# ML estimates

Task: estimate the ML-r²SCAN+rVV10 result for monoclinic Ba3Cd2S4 (C2/m, no. 12).
Answer: elastic modulus c66 25 GPa

Task: estimate the ML-r²SCAN result for orthorhombic YAuPt (Imm2, no. 44).
Answer: elastic modulus c66 45 GPa

Task: estimate the ML-r²SCAN+U result for orthorhombic Cu3FeO3 (Amm2, no. 38).
Answer: elastic modulus c66 31 GPa

Q: What does ML-r²SCAN give for orthorhombic Y7Zn5Pd10Au7 (Pmmm, no. 47)?
A: The elastic modulus c66 is 45 GPa.

Q: What does ML-r²SCAN+rVV10 give for orthorhombic SrRhBiSb (Cmcm, no. 63)?
A: The elastic modulus c66 is 23 GPa.

Q: What does ML-r²SCAN give for Ti6Sn7O26 (P-421m)?
A: The elastic modulus c66 is 125 GPa.

Q: What does ML-r²SCAN give for orthorhombic Mg2Co3Pt (Cmmm, no. 65)?
A: The elastic modulus c66 is 54 GPa.

Task: estimate the ML-r²SCAN result for orthorhombic Zr3NbGe2 (Cmmm, no. 65).
Answer: elastic modulus c66 58 GPa

Task: estimate the ML-r²SCAN+rVV10 result for monoclinic Ba2Ca2Sb3 (C2/m, no. 12).
Answer: elastic modulus c66 19 GPa

Q: What does ML-r²SCAN+rVV10 give for C26H36NiO4P2 (P-1)?
A: The elastic modulus c66 is 6 GPa.

Q: What does ML-r²SCAN give for tetragonal Ta2FeCu24 (I4/mmm, no. 139)?
A: The elastic modulus c66 is 50 GPa.

Q: What does ML-r²SCAN give for tetragonal MgAg2As (P4/mmm, no. 123)?
A: The elastic modulus c66 is 29 GPa.

Task: estimate the ML-r²SCAN result for orthorhombic TbAg4Si2 (Cmmm, no. 65).
Answer: elastic modulus c66 51 GPa

Task: estimate the ML-r²SCAN+rVV10 result for tetragonal HgZnTe2 (P-4m2, no. 115).
Answer: elastic modulus c66 11 GPa

Task: estimate the ML-r²SCAN+rVV10 result for Sr8As4OF2 (I4/mmm).
Answer: elastic modulus c66 33 GPa

Q: What does ML-r²SCAN give for tetragonal Sr2Ge4P3 (I-4m2, no. 119)?
A: The elastic modulus c66 is 29 GPa.

Q: What does ML-r²SCAN give for orthorhombic La4IrSi3 (Pmma, no. 51)?
A: The elastic modulus c66 is 37 GPa.

Q: What does ML-r²SCAN give for orthorhombic In2PdMn (Amm2, no. 38)?
A: The elastic modulus c66 is 45 GPa.

Task: estimate the ML-r²SCAN+U result for MnGe2F6 (C2/c).
Answer: elastic modulus c66 9 GPa

Task: estimate the ML-r²SCAN result for orthorhombic BaLa2FeC4 (Cmcm, no. 63).
Answer: elastic modulus c66 29 GPa

Task: estimate the ML-r²SCAN+rVV10 result for orthorhombic Nd2Zr3O8Br2 (Pbcn, no. 60).
Answer: elastic modulus c66 55 GPa

Task: estimate the ML-r²SCAN result for monoclinic Mg2MnAu8 (C2/m, no. 12).
Answer: elastic modulus c66 42 GPa

Task: estimate the ML-r²SCAN result for CaS2 (I4/mcm).
Answer: elastic modulus c66 54 GPa

Task: estimate the ML-r²SCAN result for monoclinic K2PdSe (P2_1/m, no. 11).
Answer: elastic modulus c66 10 GPa